CdKRbS2 (space group #119)
functional: ML-r2SCAN+rVV10
cohesive energy: 2.99 eV atom⁻¹

Ni4Zr3Si4 (space group #38)
functional: ML-r²SCAN
cohesive energy: 5.80 eV atom⁻¹

TiGa2ZnN4 (space group #31)
functional: ML-r²SCAN
cohesive energy: 4.70 eV atom⁻¹

Rb2CrF8 (space group P21/c)
functional: ML-r²SCAN
cohesive energy: 3.57 eV atom⁻¹

NiCo3P2S2 (space group Pm)
functional: ML-r²SCAN
cohesive energy: 4.39 eV atom⁻¹

GaTi7C8 (space group #225)
functional: ML-r²SCAN
cohesive energy: 6.72 eV atom⁻¹

Ag2VPO6 (space group #79)
functional: ML-r²SCAN
cohesive energy: 4.83 eV atom⁻¹

Cd5Ra2SiO12 (space group #1)
functional: ML-r2SCAN+rVV10
cohesive energy: 4.16 eV atom⁻¹

C6H22SrN4O8 (space group #2)
functional: ML-r2SCAN+rVV10
cohesive energy: 4.23 eV atom⁻¹

TaTi3C4 (space group #166)
functional: ML-r²SCAN
cohesive energy: 7.51 eV atom⁻¹

Pt6NiTa2 (space group #12)
functional: ML-r²SCAN
cohesive energy: 6.67 eV atom⁻¹

Ti2AlAgO6 (space group #164)
functional: ML-r²SCAN
cohesive energy: 6.09 eV atom⁻¹